Ta8O15 in P-1 by ML-hybrid DFT (HSE06) → electronic dielectric constant 8